Crystal, Symmetry, Theory, Ionization potential (IP) [eV]
orthorhombic Ca2BSb2Cl (101), Pnma, ML-r²SCAN, 3.9